Q: What does ML-r2SCAN with HSE06's shift give for amorphous Hf48Zr41Sc11 oxynitride with 73% N (remark: a learned potential made the glass; this method failed a lab check)?
A: The refractive index at 633 nm is 2.68.

Task: estimate the ML-r2SCAN with HSE06's shift result for hafnium aluminum zirconium oxide glass (Al/(Hf+Al+Zr) = 0.31, Zr/(Hf+Al+Zr) = 0.24) (remark: a learned potential made the glass; this method failed a lab check).
Answer: refractive index at 633 nm 2.019

Task: estimate the ML-r2SCAN with HSE06's shift result for hafnium scandium lanthanum oxide glass (Sc/(Hf+Sc+La) = 0.26, La/(Hf+Sc+La) = 0.11) (remark: a learned potential made the glass; this method failed a lab check).
Answer: refractive index at 633 nm 2.082

Q: What does ML-r2SCAN with HSE06's shift give for amorphous Si78Se16Al6 oxide (remark: a learned potential made the glass; this method failed a lab check)?
A: The refractive index at 633 nm is 1.529.

Task: estimate the ML-r2SCAN with HSE06's shift result for amorphous Sn55Ge27In18 oxide (remark: a learned potential made the glass; this method failed a lab check).
Answer: refractive index at 633 nm 2.009

Task: estimate the ML-r2SCAN with HSE06's shift result for hafnium silicon lanthanum oxide glass (Si/(Hf+Si+La) = 0.24, La/(Hf+Si+La) = 0.2) (remark: a learned potential made the glass; this method failed a lab check).
Answer: refractive index at 633 nm 1.941

Q: What does ML-r2SCAN with HSE06's shift give for Sn-Sc-H glass (22 at.% Sc and 9 at.% H, balance Sn, 2.109 g/cc) (remark: a learned potential made the glass; this method failed a lab check)?
A: The refractive index at 633 nm is 2.86.

Task: estimate the ML-r2SCAN with HSE06's shift result for lead zirconium titanium oxide glass (Zr/(Pb+Zr+Ti) = 0.15, Ti/(Pb+Zr+Ti) = 0.12) (remark: a learned potential made the glass; this method failed a lab check).
Answer: refractive index at 633 nm 2.331

Task: estimate the ML-r2SCAN with HSE06's shift result for potassium silicon phosphorus oxide glass (Si/(K+Si+P) = 0.29, P/(K+Si+P) = 0.25) (remark: a learned potential made the glass; this method failed a lab check).
Answer: refractive index at 633 nm 1.500

Task: estimate the ML-r2SCAN with HSE06's shift result for magnesium boron oxide glass (Mg0.79B0.21O1.105) (remark: a learned potential made the glass; this method failed a lab check).
Answer: refractive index at 633 nm 1.660

Task: estimate the ML-r2SCAN with HSE06's shift result for amorphous Si40Zr29Hf21Fe10 oxide (remark: a learned potential made the glass; this method failed a lab check).
Answer: refractive index at 633 nm 1.851

Task: estimate the ML-r2SCAN with HSE06's shift result for CaHfTiON glass (14.7 at.% Ca, 13.1 at.% Hf, 11.9 at.% Ti, 51.9 at.% O and 8.5 at.% N) (remark: a learned potential made the glass; this method failed a lab check).
Answer: refractive index at 633 nm 2.119

Task: estimate the ML-r2SCAN with HSE06's shift result for Ti-Zr-O glass (cation ratio Ti:Zr = 72:28) (remark: a learned potential made the glass; this method failed a lab check).
Answer: refractive index at 633 nm 2.368

Q: What does ML-r2SCAN with HSE06's shift give for amorphous Al74Si12Hf7La7 oxynitride with 16% N (remark: a learned potential made the glass; this method failed a lab check)?
A: The refractive index at 633 nm is 1.798.

Task: estimate the ML-r2SCAN with HSE06's shift result for zinc indium silicon oxide glass (In/(Zn+In+Si) = 0.28, Si/(Zn+In+Si) = 0.11) (remark: a learned potential made the glass; this method failed a lab check).
Answer: refractive index at 633 nm 2.003

Task: estimate the ML-r2SCAN with HSE06's shift result for indium gallium zinc hafnium oxide glass (Ga/(In+Ga+Zn+Hf) = 0.3, Zn/(In+Ga+Zn+Hf) = 0.14, Hf/(In+Ga+Zn+Hf) = 0.08) (remark: a learned potential made the glass; this method failed a lab check).
Answer: refractive index at 633 nm 2.040

Q: What does ML-r2SCAN with HSE06's shift give for tantalum titanium tellurium oxide glass (Ti/(Ta+Ti+Te) = 0.38, Te/(Ta+Ti+Te) = 0.12) (remark: a learned potential made the glass; this method failed a lab check)?
A: The refractive index at 633 nm is 2.209.

Q: What does ML-r2SCAN with HSE06's shift give for tin gallium zinc oxide glass (Ga/(Sn+Ga+Zn) = 0.31, Zn/(Sn+Ga+Zn) = 0.25) (remark: a learned potential made the glass; this method failed a lab check)?
A: The refractive index at 633 nm is 2.020.

Q: What does ML-r2SCAN with HSE06's shift give for aluminum magnesium silicon oxide glass (Mg/(Al+Mg+Si) = 0.24, Si/(Al+Mg+Si) = 0.03) (remark: a learned potential made the glass; this method failed a lab check)?
A: The refractive index at 633 nm is 1.656.

Q: What does ML-r2SCAN with HSE06's shift give for amorphous Zn52In35W13 oxide (remark: a learned potential made the glass; this method failed a lab check)?
A: The refractive index at 633 nm is 2.095.

Task: estimate the ML-r2SCAN with HSE06's shift result for zinc germanium oxide glass (Zn0.76Ge0.24O1.24) (remark: a learned potential made the glass; this method failed a lab check).
Answer: refractive index at 633 nm 1.939

Task: estimate the ML-r2SCAN with HSE06's shift result for H-B-W-C glass (33 at.% B, 14 at.% W and 12 at.% C, balance H, 2.376 g/cc) (remark: a learned potential made the glass; this method failed a lab check).
Answer: refractive index at 633 nm 2.97

Q: What does ML-r2SCAN with HSE06's shift give for lanthanum hafnium oxide glass (Hf/(La+Hf) = 0.35) (remark: a learned potential made the glass; this method failed a lab check)?
A: The refractive index at 633 nm is 2.067.

Task: estimate the ML-r2SCAN with HSE06's shift result for SiTiON glass (33 at.% Si, 6.8 at.% Ti, 21.7 at.% O and 38.6 at.% N) (remark: a learned potential made the glass; this method failed a lab check).
Answer: refractive index at 633 nm 2.022

Task: estimate the ML-r2SCAN with HSE06's shift result for La-Al-H glass (30 at.% Al and 19 at.% H, balance La, 2.062 g/cc) (remark: a learned potential made the glass; this method failed a lab check).
Answer: refractive index at 633 nm 2.378

Q: What does ML-r2SCAN with HSE06's shift give for LaLuON glass (23.3 at.% La, 23.3 at.% Lu, 20.9 at.% O and 32.6 at.% N) (remark: a learned potential made the glass; this method failed a lab check)?
A: The refractive index at 633 nm is 2.474.

Task: estimate the ML-r2SCAN with HSE06's shift result for boron silicon tin oxide glass (Si/(B+Si+Sn) = 0.26, Sn/(B+Si+Sn) = 0.19) (remark: a learned potential made the glass; this method failed a lab check).
Answer: refractive index at 633 nm 1.583

Task: estimate the ML-r2SCAN with HSE06's shift result for amorphous Hf64Si19Ta17 oxynitride with 61% N (remark: a learned potential made the glass; this method failed a lab check).
Answer: refractive index at 633 nm 2.448

Task: estimate the ML-r2SCAN with HSE06's shift result for GeSiON glass (26.8 at.% Ge, 8.5 at.% Si, 53.1 at.% O and 11.7 at.% N) (remark: a learned potential made the glass; this method failed a lab check).
Answer: refractive index at 633 nm 1.727

Task: estimate the ML-r2SCAN with HSE06's shift result for YSrON glass (28.4 at.% Y, 18.9 at.% Sr, 35.3 at.% O and 17.4 at.% N) (remark: a learned potential made the glass; this method failed a lab check).
Answer: refractive index at 633 nm 2.183

Task: estimate the ML-r2SCAN with HSE06's shift result for amorphous Ni44Pt32Si24 oxide (remark: a learned potential made the glass; this method failed a lab check).
Answer: refractive index at 633 nm 1.928

Task: estimate the ML-r2SCAN with HSE06's shift result for hafnium zinc gallium oxide glass (Zn/(Hf+Zn+Ga) = 0.36, Ga/(Hf+Zn+Ga) = 0.2) (remark: a learned potential made the glass; this method failed a lab check).
Answer: refractive index at 633 nm 2.007